ML-r²SCAN predicts that amorphous Ti45Sc31Al24 oxide (remark: a learned potential made the glass) has a formation energy of -3.13 eV/atom.